Machine-learning estimates for materials that may not exist (not calculations):

compound & symmetry & method & remark & result \\
\hline
β-Al$_{1.5}$In$_{0.25}$Ga$_{0.25}$O$_3$/β-Al$_{1.25}$In$_{0.25}$Ga$_{0.5}$O$_3$ heterostructure (substrate: β-Bi$_2$O$_3$(001)) & - & an ML model of a dielectric-dependent hybrid + SOC & this method failed a lab check & conduction band step from β-Al$_{1.5}$In$_{0.25}$Ga$_{0.25}$O$_3$ to β-Al$_{1.25}$In$_{0.25}$Ga$_{0.5}$O$_3$ -0.25 eV \\
CrLuO$_4$ & #98 & ML-r²SCAN+U & - & hole effective mass 5.4 m_e \\